{"formula": "amorphous Te-Zr-O-N (cation ratio Te:Zr = 77:23, N/(N+O) = 0.56)", "xc": "ML-r2SCAN with HSE06's shift", "remark": "a learned potential made the glass; this method failed a lab check", "estimated Tauc gap [eV]": 2.46}
{"formula": "amorphous Ga–Si–As–Se (6 at.% Ga, 25 at.% Si, 31 at.% As and 38 at.% Se)", "xc": "ML-r2SCAN with HSE06's shift", "remark": "a learned potential made the glass; this method failed a lab check", "estimated Tauc gap [eV]": 1.67}
{"formula": "amorphous In54Si21As13Zn12 oxide", "xc": "ML-r2SCAN with HSE06's shift", "remark": "a learned potential made the glass; this method failed a lab check", "estimated Tauc gap [eV]": 2.97}
{"formula": "amorphous Si-Sr-O-N (cation ratio Si:Sr = 83:17, N/(N+O) = 0.06)", "xc": "ML-r2SCAN with HSE06's shift", "remark": "a learned potential made the glass; this method failed a lab check", "estimated Tauc gap [eV]": 6.23}
{"formula": "amorphous S32Ga33Se35", "xc": "ML-r2SCAN with HSE06's shift", "remark": "a learned potential made the glass; this method failed a lab check", "estimated Tauc gap [eV]": 2.05}
{"formula": "amorphous Si-Ca-O-N (cation ratio Si:Ca = 80:20, N/(N+O) = 0.26)", "xc": "ML-r2SCAN with HSE06's shift", "remark": "a learned potential made the glass; this method failed a lab check", "estimated Tauc gap [eV]": 5.60}
{"formula": "amorphous Mg-Si-O-N (cation ratio Mg:Si = 94:6, N/(N+O) = 0.5)", "xc": "ML-r2SCAN with HSE06's shift", "remark": "a learned potential made the glass; this method failed a lab check", "estimated Tauc gap [eV]": 2.70}
{"formula": "amorphous bismuth zinc oxide (Zn/(Bi+Zn) = 0.06)", "xc": "ML-r2SCAN with HSE06's shift", "remark": "a learned potential made the glass; this method failed a lab check", "estimated Tauc gap [eV]": 2.93}
{"formula": "amorphous Ge–Sb–Te (17 at.% Ge, 14 at.% Sb and 69 at.% Te)", "xc": "ML-r2SCAN with HSE06's shift", "remark": "a learned potential made the glass; this method failed a lab check", "estimated Tauc gap [eV]": 0.55}
{"formula": "amorphous Si-Y-O-N (cation ratio Si:Y = 97:3, N/(N+O) = 0.34)", "xc": "ML-r2SCAN with HSE06's shift", "remark": "a learned potential made the glass; this method failed a lab check", "estimated Tauc gap [eV]": 5.23}
{"formula": "amorphous Li–Ge–As–Se (36 at.% Li, 38 at.% Ge, 21 at.% As and 5 at.% Se)", "xc": "ML-r2SCAN with HSE06's shift", "remark": "a learned potential made the glass; this method failed a lab check", "estimated Tauc gap [eV]": 1.25}
{"formula": "amorphous MgSnZrOx (Mg:Sn:Zr = 39:37:24)", "xc": "ML-r2SCAN with HSE06's shift", "remark": "a learned potential made the glass; this method failed a lab check", "estimated Tauc gap [eV]": 3.83}
{"formula": "amorphous Si-Zr-B-O-N (cation ratio Si:Zr:B = 52:37:11, N/(N+O) = 0.18)", "xc": "ML-r2SCAN with HSE06's shift", "remark": "a learned potential made the glass; this method failed a lab check", "estimated Tauc gap [eV]": 4.38}
{"formula": "amorphous Sb28Ge15Se57", "xc": "ML-r2SCAN with HSE06's shift", "remark": "a learned potential made the glass; this method failed a lab check", "estimated Tauc gap [eV]": 1.24}
{"formula": "amorphous Ga–Ge–As–Se (25 at.% Ga, 24 at.% Ge, 18 at.% As and 33 at.% Se)", "xc": "ML-r2SCAN with HSE06's shift", "remark": "a learned potential made the glass; this method failed a lab check", "estimated Tauc gap [eV]": 0.94}
{"formula": "amorphous Si62Hf38 oxynitride with 15% N", "xc": "ML-r2SCAN with HSE06's shift", "remark": "a learned potential made the glass; this method failed a lab check", "estimated Tauc gap [eV]": 4.93}